Estimated by a model fitted to DFT

At the surrogate r2SCAN+rVV10 level, P63mc InN(10-10) on I4/mmm RbAgO(110) shows a separation work of 0.85 J/m2.
At the surrogate r2SCAN+rVV10 level, I-4 Ni3P(100) on Fm-3m ErSb(100) shows a separation work of 2.37 J/m2.
At the surrogate r2SCAN+rVV10 level, SrF₂(111) covered by CuPd(110) (remark: this method failed a lab check: a work of adhesion's change between two substrates) shows an ideal work of separation (W_sep) of 0.58 J/m2.
At the surrogate r2SCAN+rVV10 level, Sn-terminated Zr₂SnC(0001) covered by Ba(110) (remark: this method has passed no lab check, and failed one on pairs that react) shows an ideal work of separation (W_sep) of 2.13 J/m2.
At the surrogate r2SCAN+rVV10 level, the Ca₂V₂O₇(100)/ScTaO₄(010) interface shows a separation work of 1.26 J/m2.
At the surrogate r2SCAN+rVV10 level, Pnma CaTiO3(010) on Pm-3m LaAlO3(110) shows a separation work of 1.99 J/m2.
According to surrogate r2SCAN+rVV10, WSi₂(110) covered by Ba(110) (remark: this method has passed no lab check, and failed one on pairs that react) has an ideal work of separation (W_sep) of 1.99 J/m2.
At the surrogate r2SCAN+rVV10 level, Pnnm NiSb2(101) on Fm-3m InTe(110) shows a separation work of 0.87 J/m2.
According to surrogate r2SCAN+rVV10, the TiRu(110)/Ag₂O₃(010) interface (remark: this method failed a lab check: work of separation) has a separation work of 9.07 J/m2.
At the surrogate r2SCAN+rVV10 level, Pm-3m CsPbF3(100) on P42/mmc PtS(101) shows a separation work of 0.93 J/m2.
According to surrogate r2SCAN+rVV10, the fcc Co(111)/Sr₃GaN₃(0001) interface (remark: this method failed a lab check: work of separation) has a separation work of 2.31 J/m2.
According to surrogate r2SCAN+rVV10, Pm-3m LaPb3(111) on Cmc21 MoP2(010) has a separation work of 1.28 J/m2.